Calculated results with some random noise added

Calculations on the Al_Sc defect in bixbyite scandium oxide with approximate HSE06 yield an E(0/−) - E_VBM of 5.83 eV.
Calculations on C on O's site next to F on O's site in monoclinic HfO2 [P21/c] with approximate HSE06 (remark: C_O–F_O(+7) has rearranged away from the named sites; C_O–F_O(+7) may not be converged; C_O–F_O(+5) may not be converged) yield an E(7+/5+) - E_VBM of 1.68 eV.
Calculations on Ca on Ga's site next to S on N's site in wurtzite GaN [P63mc] with approximate HSE06 yield an E(+/0) - E_VBM of 0.55 eV.
With approximate HSE06, we obtain for the Ti_Hf–Hᵢ pair in ordered Hf₀.₅Zr₀.₅O₂ [#7] (ordered alloy phase) an E(2+/+) - E_VBM of 0.54 eV.
With approximate HSE06, we obtain for the N_O–Ti_Zr pair in monoclinic zirconia an E(2+/−) - E_VBM of 2.23 eV.
Calculations on the C_Si–S_C pair in 4H-silicon carbide with approximate HSE06 (remark: C_Si–S_C can rearrange into a lower defect) yield an E(+/0) - E_VBM of 2.64 eV.